Estimated by a model fitted to DFT

- 3C-SiC (space group F-43m), Co on the C sublattice immediately neighbouring substitutional B on the Si site: ML-estimated HSE06 fixed-charge binding energy (q = -1) 1.52 eV
- monoclinic ZrO2, 1NN complex of the Be interstitial with the Sr-on-Zr substitution: surrogate HSE06 energy lowering upon pairing, Sr_Zr(0) + Be_i(+2) → Sr_Zr–Be_i(+2) 0.34 eV
- wurtzite AlN, single Zn atom replacing Al and substitutional Si on the Al site side by side: estimated HSE06 binding energy with pair and constituents neutral 5.34 eV
- cuprite Cu2O, nearest-neighbor pair of an Y atom occupying a Cu site and Fe in place of one Cu atom: surrogate HSE06 binding energy at E_F = the conduction band's bottom 0.35 eV
- bixbyite In2O3 (space group Ia-3), fluorine interstitial paired with interstitial sodium: ML-predicted HSE06 binding energy (positive if they attract) (F_i(0) + Na_i(+1) → F_i–Na_i(+1)) 0.27 eV
- corundum (Al2O3), Ca on Al's site next to Sn on Al's site: ML-HSE06 binding energy for Ca_Al(-1) + Sn_Al(+1) → Ca_Al–Sn_Al(0) 0.62 eV
- polar orthorhombic HfO2, C substituting for O and an extra Li atom between lattice sites side by side: estimated HSE06 binding energy of the complex formed via C_O(-2) + Li_i(+1) → C_O–Li_i(-1) 0.84 eV
- wurtzite GaN, nearest-neighbour pair of Ti on the Ga sublattice and one S atom in place of a host N atom: estimated HSE06 complex binding energy, S_N(+1) + Ti_Ga(+1) → S_N–Ti_Ga(+2) -0.55 eV
- bulk 2H-WS2, nearest-neighbor pair of a Sc_W substitution and substitutional C on the S sublattice: ML-estimated HSE06 energy lowering upon pairing, C_S(0) + Sc_W(-1) + h⁺ → C_S–Sc_W(0) 0.59 eV
- zinc-blende GaAs, Se_As-Be_i pair: ML-estimated HSE06 equilibrium binding energy at mid-gap -0.43 eV
- α-quartz SiO2, Cd on Si's site next to N on O's site: surrogate HSE06 pair binding energy at total charge +2 3.82 eV
- diamond cubic Si (space group Fd-3m), Mn at an interstitial site adjacent to interstitial Mn: ML-estimated HSE06 binding energy when E_F lies at mid-gap 0.77 eV
- zinc-blende InP, vacancy of P next to interstitial Cr: ML-estimated HSE06 binding energy (positive if they attract) (Fermi level at the conduction band's bottom) 1.33 eV
- α-SnO (space group P4/nmm), complex of In replacing a Sn atom and an Y_Sn substitution: ML-estimated HSE06 binding energy in the neutral charge state 0.85 eV
- B4 ZnO, substitutional hafnium on the zinc sublattice next to a Mn_i interstitial: estimated HSE06 binding energy associated with Hf_Zn(+2) + Mn_i(+1) → Hf_Zn–Mn_i(+3) -0.96 eV
- tetragonal SrTiO3, complex of an In atom occupying a Sr site and La on the Ti site: ML-estimated HSE06 binding energy (positive if they attract) (Fermi level at mid-gap) 0.21 eV
- zinc-blende GaP, W on Ga's site next to interstitial F: surrogate HSE06 neutral-state association energy 1.94 eV
- anatase TiO2, S_O substitutional defect paired with the V_Ti defect at nearest-neighbour distance: ML-predicted HSE06 binding energy (positive if they attract) (S_O(+4) + v_Ti(-1) → S_O–v_Ti(+3)) 5.19 eV
- diamond-cubic Ge, interstitial vanadium adjacent to substitutional N: ML-predicted HSE06 binding energy (positive if they attract) (N_Ge(-1) + vanadium_i(+1) → N_Ge–vanadium_i(0)) 1.85 eV
- rhombohedral LaAlO3 (space group R-3c), nearest-neighbor pair of Hf at a La site and As replacing a La atom: ML-predicted HSE06 association energy for As_La(+2) + Hf_La(+1) → As_La–Hf_La(+3) 0.24 eV
- beta-Si3N4, complex of In at a Si site and an O atom at an interstitial site: ML-HSE06 binding energy (positive if they attract) (In_Si(-1) + O_i(-2) → In_Si–O_i(-3)) -0.78 eV
- bixbyite Sc2O3, nearest-neighbor pair of Re on the Sc site and a Li_Sc substitution: ML-HSE06 binding energy (positive if they attract) (Li_Sc(0) + Re_Sc(+3) → Li_Sc–Re_Sc(+3)) 0.36 eV
- HfZrO4 (space group Pc), nearest-neighbour configuration of Mg at a site normally held by Hf and an interstitial Cr atom, an ordered alloy: surrogate HSE06 complex binding energy for total charge +2 2.74 eV
- MgO (space group Fm-3m), Hf_Mg-Be_i complex: estimated HSE06 neutral complex dissociation energy 0.89 eV